Estimates for ideal, clean interfaces

crystal & theory & remark & ideal work of separation [J/m²] \\
\hline
RuAl(110) on SiO2(110) (rutile structure) & ML-r²SCAN+rVV10 & this method failed a lab check: a work of adhesion's change between two substrates & 0.99 \\
NbPd$_3$(101) [I4/mmm]/Mg$_2$Ge(111) [Fm$\bar{3}$m] junction & ML-r²SCAN+rVV10 & this method failed a lab check: work of separation & 2.53 \\
ZrO$_2$(001) [P4$_2$/nmc]/Sr$_3$GeO(010) [Pnma] junction & ML-r²SCAN+rVV10 & - & 1.38 \\
Ni$_3$Sn$_4$(100) [C2/m]/Zr(10$\bar{1}$1) [P6$_3$/mmc] junction & ML-r²SCAN+rVV10 & - & 3.46 \\
HfS$_3$(001) [P2$_1$/m]/B(11$\bar{2}$0) [R$\bar{3}$m] junction & ML-r²SCAN+rVV10 & - & 1.93 \\
Ta$_4$N$_5$(100) [I4/m]/In(110) [I4/mmm] junction & ML-r²SCAN+rVV10 & - & 1.53 \\
LuS(100) [Fm$\bar{3}$m]/MnS(100) [Fm$\bar{3}$m] junction & ML-r²SCAN+rVV10 & this method failed a lab check: work of separation & 1.54 \\
Pnnm CaBr2(010) on P21/c LaTaO4(001) & ML-r²SCAN+rVV10 & - & 0.47 \\
I4/mcm Co2B(211) on R-3m Y2C(10-14) & ML-r²SCAN+rVV10 & - & 3.47 \\
Pm-3m CuAu3(100) on Fm-3m Al(100) & ML-r²SCAN+rVV10 & - & 3.46 \\
ScPd$_3$(110) [Pm$\bar{3}$m]/Ca$_3$WO$_6$(001) [P2$_1$/c] junction & ML-r²SCAN+rVV10 & this method failed a lab check: work of separation & 1.76 \\
AgTaF$_6$(001) [P4$_2$/mcm]/RbErS$_2$(0001) [R$\bar{3}$m] junction & ML-r²SCAN+rVV10 & - & 0.64 \\
Ni$_3$Sn$_4$(20$\bar{1}$) [C2/m]/LiPd(10$\bar{1}$1) [P$\bar{6}$m2] junction & ML-r²SCAN+rVV10 & - & 2.23 \\
Cr(110) [Im$\bar{3}$m]/TiSe(10$\bar{1}$0) [P6$_3$/mmc] junction & ML-r²SCAN+rVV10 & - & 2.34 \\
ZrS(001) [P4/nmm]/Rh(100) [Fm$\bar{3}$m] junction & ML-r²SCAN+rVV10 & - & 2.74 \\
Pt(111) on top of molybdenum disilicide-structured MoSi$_2$(110) & ML-r²SCAN+rVV10 & this method has passed no lab check, and failed one on pairs that react & 4.23 \\
Pt$_6$Si$_5$(001) [P2$_1$/m]/Mo(110) [Im$\bar{3}$m] junction & ML-r²SCAN+rVV10 & - & 4.44 \\
LaGa$_2$(10$\bar{1}$1) [P6/mmm]/Sr(0001) [P6$_3$/mmc] junction & ML-r²SCAN+rVV10 & - & 1.44 \\
TmTl(110) [Pm$\bar{3}$m]/Ir$_2$Si(010) [Pnma] junction & ML-r²SCAN+rVV10 & - & 3.52 \\
LaYO$_3$(100) [Pnma]/ThCl$_4$(101) [I4$_1$/amd] junction & ML-r²SCAN+rVV10 & - & 1.25 \\
W(111) [Im$\bar{3}$m]/AgGaS$_2$(110) [I$\bar{4}$2d] junction & ML-r²SCAN+rVV10 & this method failed a lab check: work of separation & 2.62 \\
CoCr$_2$O$_4$(100) [Fd$\bar{3}$m]/Al$_2$O$_3$(100) [C2/m] junction & ML-r²SCAN+rVV10 & - & 1.01 \\
Li(110) on top of Sr-terminated orthorhombic perovskite-structured SrZrO$_3$(101) & ML-r²SCAN+rVV10 & this method failed a lab check: a work of adhesion's change between two substrates & 0.9 \\
P63/mmc ZrNi3(10-11) on P63/mmc Zr(10-10) & ML-r²SCAN+rVV10 & - & 4.93 \\